Estimated by a model fitted to DFT

Calculations on cubic YMg(100) on an orthorhombic Sr<sub>2</sub>In<sub>2</sub>O<sub>5</sub>(100) substrate with ML-r2SCAN+rVV10 (remark: this method failed a lab check: work of separation) yield a work per unit area to separate the interface into two free surfaces of 4.4 J m-2. Calculations on hexagonal vanadium diboride (10-12) on a cubic cadmium sulfide (100) substrate with ML-r2SCAN+rVV10 (remark: this method failed a lab check: work of separation) yield a work per unit area to separate the interface into two free surfaces of 2.6 J m-2. With ML-r2SCAN+rVV10, we obtain for P21/m TaSe3(10-1) on F-43m BN(110) (remark: this method failed a lab check: work of separation) a work per unit area to separate the interface into two free surfaces of 0.3 J m-2. Calculations on P-3m1 Sb2Te(0001) on Pm-3m LaCd(110) with ML-r2SCAN+rVV10 yield a work per unit area to separate the interface into two free surfaces of 1.4 J m-2. With ML-r2SCAN+rVV10, we obtain for F-43m AlP(110) on Fm-3m KF(100) a work per unit area to separate the interface into two free surfaces of 0.3 J m-2. Calculations on cubic ErMg(110) on a cubic aluminum(111) substrate with ML-r2SCAN+rVV10 yield a work per unit area to separate the interface into two free surfaces of 2.3 J m-2. Calculations on orthorhombic Nb<sub>2</sub>B<sub>3</sub>(010) on a monoclinic lutetium niobate (110) substrate with ML-r2SCAN+rVV10 (remark: this method failed a lab check: work of separation) yield a work per unit area to separate the interface into two free surfaces of 1.4 J m-2. Calculations on the lithium gallate (010)–silver(001) interface with ML-r2SCAN+rVV10 (remark: this method failed a lab check: a work of adhesion's change between two substrates) yield a reversible work per unit area to separate the interface into two free surfaces of 0.9 J m-2. With ML-r2SCAN+rVV10, we obtain for Fm-3m LaH2(111) on P63/mmc Ti(10-11) a work per unit area to separate the interface into two free surfaces of 2.2 J m-2. Calculations on tetragonal indium(001) on a tetragonal Ba<sub>2</sub>Nb<sub>5</sub>O<sub>9</sub>(001) substrate with ML-r2SCAN+rVV10 yield a work per unit area to separate the interface into two free surfaces of 0.9 J m-2. With ML-r2SCAN+rVV10, we obtain for hexagonal magnesium(0001) on a rhombohedral TlErS<sub>2</sub>(0001) substrate (remark: this method failed a lab check: work of separation) a work per unit area to separate the interface into two free surfaces of 0.3 J m-2. With ML-r2SCAN+rVV10, we obtain for P4/mmm MnPt(101) on Pmmn RuB2(001) a work per unit area to separate the interface into two free surfaces of 3.7 J m-2. With ML-r2SCAN+rVV10, we obtain for trigonal Cs<sub>2</sub>PtC<sub>2</sub>(11-20) on a rhombohedral boron(01-12) substrate a work per unit area to separate the interface into two free surfaces of 1.2 J m-2. Calculations on the calcium titanate (001)–potassium(110) interface with ML-r2SCAN+rVV10 (remark: this method failed a lab check: a work of adhesion's change between two substrates) yield a reversible work per unit area to separate the interface into two free surfaces of 0.7 J m-2. With ML-r2SCAN+rVV10, we obtain for monoclinic LiTa<sub>3</sub>O<sub>8</sub>(110) on a trigonal Ba<sub>5</sub>Nb<sub>4</sub>O<sub>15</sub>(0001) substrate a work per unit area to separate the interface into two free surfaces of 0.5 J m-2. Calculations on tetragonal Si<sub>3</sub>Ge(112) [diamond structure (110)] on a cubic gallium nitride (110) substrate with ML-r2SCAN+rVV10 yield a work per unit area to separate the interface into two free surfaces of 2.6 J m-2. Calculations on R-3m Sb2Te3(0001) on P-3m1 CaMg2N2(0001) with ML-r2SCAN+rVV10 yield a work per unit area to separate the interface into two free surfaces of 0.5 J m-2. Calculations on rhombohedral trinickel diselenide (01-12) on a cubic hafnium dodecaboride (110) substrate with ML-r2SCAN+rVV10 yield a work per unit area to separate the interface into two free surfaces of 2.4 J m-2. Calculations on monoclinic ScAl<sub>3</sub>N<sub>4</sub>(010) [wurtzite (11-20)] on a hexagonal MgMoN<sub>2</sub>(0001) substrate with ML-r2SCAN+rVV10 yield a work per unit area to separate the interface into two free surfaces of 2.2 J m-2. With ML-r2SCAN+rVV10, we obtain for P4/mmm TaRu(101) on Pm-3m VRh3(100) a work per unit area to separate the interface into two free surfaces of 5.2 J m-2. With ML-r2SCAN+rVV10, we obtain for cubic titanium carbide (100) on a rhombohedral antimony telluride (0001) substrate (remark: this method failed a lab check: work of separation) a work per unit area to separate the interface into two free surfaces of 0.5 J m-2. Calculations on tetragonal tungsten disilicide (101) on a tetragonal dysprosium oxytelluride (101) substrate with ML-r2SCAN+rVV10 (remark: this method failed a lab check: work of separation) yield a work per unit area to separate the interface into two free surfaces of 1.2 J m-2. With ML-r2SCAN+rVV10, we obtain for orthorhombic titanium monoboride (101) on a monoclinic Ga<sub>4</sub>GeO<sub>8</sub>(20-1) substrate (remark: this method failed a lab check: work of separation) a work per unit area to separate the interface into two free surfaces of 2.9 J m-2. Calculations on the anatase-type titanium dioxide (101)–nickel monoaluminide (110) interface with ML-r2SCAN+rVV10 (remark: this method failed a lab check: a work of adhesion's change between two substrates) yield a reversible work per unit area to separate the interface into two free surfaces of 0.9 J m-2.